Estimates, from a fitted model

SiPbS₃; ML-estimated hardness; 0.75 GPa